Approximate values from a learned model for real and hypothetical materials (not simulated directly).

| Compound | Space group | Case | Functional | Remark | Result |
|---|---|---|---|---|---|
| Sr2In2O5 | No. 46 | Ag_i, at the allowed chemical potentials that minimize its formation energy | ML-r2SCAN with HSE06 band edges | further charges may be stable | formation energy for E_F in the middle of the band gap 1.67 eV |
| NaP | No. 19 | As_P, at the allowed chemical potentials that minimize its formation energy | ML-r2SCAN with HSE06 band edges | further charges may be stable | formation energy for E_F in the middle of the band gap 0.09 eV |
| Sn3O4 | No. 14 | vanadium on the tin site | an ML model of the study of a defect (r2SCAN+rVV10, against HSE06's band edges) | further charges may be stable | energy of formation of the defect with the Fermi energy at the gap centre, in the growth limit that favours it 0.73 eV |
| Ni2YTaO6 | No. 14 | Y_Ni, at the allowed chemical potentials that minimize its formation energy | ML-r2SCAN with HSE06 band edges | further charges may be stable | formation energy for E_F in the middle of the band gap 1.19 eV |
| HgZn3Se4 | No. 31 | V_Hg, at the allowed chemical potentials that minimize its formation energy | ML-r2SCAN+rVV10 with HSE06 band edges | further charges may be stable | formation energy for E_F in the middle of the band gap 1.19 eV |
| YAlTeO6 | No. 163 | Te_i, at the allowed chemical potentials that minimize its formation energy | ML-r2SCAN with HSE06 band edges | further charges may be stable | formation energy for E_F in the middle of the band gap 5.40 eV |
| Cu2CdSnTe3S | No. 8 | F_S, at the allowed chemical potentials that minimize its formation energy | ML-r2SCAN+rVV10 with HSE06 band edges | further charges may be stable | formation energy for E_F in the middle of the band gap 1.44 eV |
| Ag2HgSiTe2Se2 | No. 5 | Ag_i | an ML model of the study of a defect (r2SCAN+rVV10, against HSE06's band edges) | further charges may be stable | energy of formation of the defect with the Fermi energy at the gap centre, in the growth limit that favours it 0.48 eV |
| C6H6N2O | No. 14 | N_i, at the allowed chemical potentials that minimize its formation energy | ML-r2SCAN with HSE06 band edges | further charges may be stable | formation energy for E_F in the middle of the band gap 2.87 eV |
| SrAl2As2 | No. 10 | V_As, at the allowed chemical potentials that minimize its formation energy | ML-r2SCAN with HSE06 band edges | further charges may be stable | formation energy for E_F in the middle of the band gap 2.15 eV |
| SrFeSeF | P4/nmm | Sr on Fe's site, in the growth that favours it most | ML-r2SCAN with HSE06 band edges | further charges may be stable | formation energy for E_F in the middle of the band gap 3.26 eV |
| BaSi6C8 | Imm2 | Ba vacancy, in the growth that favours it most | ML-r2SCAN with HSE06 band edges | further charges may be stable | formation energy for E_F in the middle of the band gap 3.54 eV |
| BiS2 | C2/m | Sn on Bi's site | an ML model of the study of a defect (r2SCAN+rVV10, against HSE06's band edges) | further charges may be stable | energy of formation of the defect with the Fermi energy at the gap centre, in the growth limit that favours it 0.55 eV |
| CaTiO3 | No. 57 | V_Ca, at the allowed chemical potentials that minimize its formation energy | ML-r2SCAN with HSE06 band edges | further charges may be stable | formation energy for E_F in the middle of the band gap 1.30 eV |
| NaGdP2S3O3 | No. 2 | V_S, at the allowed chemical potentials that minimize its formation energy | ML-r2SCAN+rVV10 with HSE06 band edges | further charges may be stable | formation energy for E_F in the middle of the band gap 1.04 eV |
| YSiBO5 | No. 14 | Bi_Si | an ML model of the study of a defect (r2SCAN, against HSE06's band edges, with one trapped carrier's self-interaction removed) | further charges may be stable | energy of formation of the defect with the Fermi energy at the gap centre, in the growth limit that favours it 2.43 eV |